ML estimates (not simulated directly).

At the ML-r2SCAN+rVV10 with HSE06 band edges level, P63/mmc Ta2AlC(0001) on I41/amd ZrSiO4(110) (remark: this method failed a lab check) shows an electron barrier height of 1.5 eV.

At the ML-DFT-r2SCAN level, Ti₂Fe₄Si₂GeAu₃ (I4/mmm) shows a predicted band gap of 0.0 eV.

According to ML-DFT-r2SCAN, Al₃ReAu₂ (P2/m) has a bulk modulus B of 157 GPa.

At the ML-r2SCAN+rVV10 with HSE06 band edges level, the PdTe₂–1L-ZrS₂ interface (remark: this method failed a lab check) shows an electron barrier height of 0.3 eV.